Crystal; Space group; System; Theory; Solution energy referenced to the solute's elemental chemical potential [eV]
Cu; Fm-3m; dilute Au solute; ML-r2SCAN meta-GGA; 0.1
palladium (Pd); -; isolated Sc solute atom; ML-r2SCAN meta-GGA; -3.7
Mn; P4132; dilute Cu solute; ML-r2SCAN meta-GGA; 0.0